Approximate values from a learned model

When B–Si–W–O–N glass (22.9 at.% B, 7.6 at.% Si, 7.6 at.% W, 40.8 at.% O and 21 at.% N) is calculated with ML-r2SCAN with HSE06's shift (remark: a learned potential made the glass; this method failed a lab check), the predicted Eg (Tauc) is 3.8 eV.
When Y–Si–Ti–O glass (16.6 at.% Y, 15.9 at.% Si, 3.6 at.% Ti and 63.9 at.% O) is calculated with an ML model of a learned potential, the specific mass is 3.8 g/cc.
We ran ML-r2SCAN+rVV10 with HSE06 band edges on the Nb2C(100) [Pnma]/Mg2Si(110) [Fm-3m] contact (remark: this method failed a lab check) and found that its φBn is 0.2 eV.
We ran ML-RPBE on a (0001)-oriented surface of La2FeCo in R3m, No. 160 and found that its H adsorption energy (RPBE) is -0.5 eV.
We ran ML-r2SCAN meta-GGA on U4Be6Si7Ge4Au in Amm2, No. 38 and found that its shear modulus G is 71 GPa.
We ran ML-r2SCAN+rVV10 on amorphous Ti48Nb28Si24 oxide (remark: a learned potential made the glass) and found that its gravimetric density is 3.6 g/cc.
When C2/m Al2O3(100) on Fm-3m PbTe(100) is calculated with ML-r2SCAN+rVV10 with HSE06 band edges, the VBM of Al2O3 relative to PbTe is -3.2 eV.
We ran ML-r2SCAN meta-GGA on La7Mg2InGeAu9 in P1, No. 1 and found that its compression modulus is 71 GPa.
When Li3P(0001) [P6_3/mmc] covered by InP(100) [F-43m] is calculated with ML-r2SCAN+rVV10 (remark: this method failed a lab check), the work of separation is 1.2 J m⁻².
We ran ML-r2SCAN on a learned potential's paths on interstitial Ba (Ba_{i}) diffusion in Ba2Mn2OTe2F2 in I4/mmm, No. 139 (ion charge: 2, path: the easiest) and found that its E_mig is 0.7 eV.
When a CoAl(110)/LaScO3(010) stack is calculated with ML-r2SCAN+rVV10 with HSE06 band edges, the φBn is 2.9 eV.
We ran ML-r2SCAN meta-GGA on the (10-17) surface of AgCaAl2O4 in R-3m and found that its workfunction is 3.4 eV.
When Ta3Zn5In2Rh10 in Fm-3m, No. 225 is calculated with ML-r2SCAN meta-GGA, the E_f is -0.6 eV atom⁻¹.
When SrCaCdAsP in Cmc2_1, No. 36 is calculated with ML-HSE06 hybrid DFT, the optical dielectric constant is 8.
When Fe2InB in P6_3/mmc, No. 194 is calculated with ML-r2SCAN meta-GGA, the bare plasma frequency ωpl is 2.8 eV.
When Y4Pt2Zn5 in P2/m is calculated with ML-r2SCAN, from the Fermi surface, the mean free-carrier plasma frequency ωpl is 3.9 eV.
We ran ML-r2SCAN and HSE06 on KNaBiTaO5 in P4/nmm, No. 129 and found that its static k value is 19.
We ran ML-r2SCAN meta-GGA on a-HfO2 with a MoY overlayer, with 7 O/nm² at the interface (remark: a learned potential made the glass) and found that its work per unit area to separate the interface without relaxation is 3.4 J m⁻².
We ran ML-HSE06 on a learned potential's paths on Au migration by the vacancy mechanism in Au4Ta3NbO12 in R3 (charge: 1, path: the easiest) and found that its E_mig is 1.0 eV.
When InP/In0.125Al0.875As on GaAs(001) is calculated with ML-HSE06 + spin-orbit coupling (remark: this method failed a lab check), the VBM of InP relative to In0.125Al0.875As is 0.1 eV.
When NaSbO3/BaTiO3 on LaScO3(001) is calculated with an ML model of a dielectric-dependent hybrid + spin-orbit coupling (remark: this method failed a lab check), the VBM of NaSbO3 relative to BaTiO3 is -0.7 eV.
When a (110)-oriented surface of Pd2MnTe in Fm-3m, No. 225 is calculated with ML-RPBE, the adsorption energy of CH3 calculated with the RPBE functional is 1.2 eV.
We ran ML-r2SCAN meta-GGA on RbCu(SO4)2 in P-1, No. 2 and found that its E_f is -1.4 eV atom⁻¹.
When a (100)-oriented surface of C14H8N2 in P2_1/c, No. 14 is calculated with ML-r2SCAN+rVV10, the VBM depth below vacuum is 5.1 eV.